We used a machine-learned model to estimate what the named method would give for every value below; these are not calculations or measurements. Some random noise has been added.

For reference, the estimated r2SCAN segregation energy for a substitutional Sn atom at the plane of contact between a-PrYO3 and Ge (001) (remark: an idealized interface; a learned potential made the glass) is -0.3 eV.
The estimated r²SCAN+rVV10 number for the film-substrate work of separation (including relaxation, with the impurity remaining on the surface where it is more stable) of Ti-terminated Ti2SC (0001) coated with Ag (001), with S at 1/3 monolayer coverage at the boundary (remark: this method has passed no lab check, and failed one on pairs that react) is 1.31 J/m^2.
Within estimated HSE06, the cumulative binding energy for a cluster of three B and one N substituted next to a vacancy in diamond-cubic Ge (remark: all defects neutral) comes to about 1.9 eV.
As for Tl (0001) deposited over 1.40 ML of Si on Ti2N (110) (remark: not checked against measurements), the relaxed separation energy per unit area with estimated r2SCAN comes out at 1.1 J/m^2.
Modelling a defect pair of a chlorine interstitial defect and a lithium atom occupying a zinc lattice site (Clᵢ–Li_Zn) in cubic zinc telluride with estimated HSE06, one finds that the complex binding energy (neutral defects, energy released on pairing) is 0.96 eV.
Estimated HSE06 puts the complex binding energy (positive if bound) for neutral defects for the Hfᵢ–In(Si) center in diamond cubic Si (Fd3̄m) at 1.45 eV.
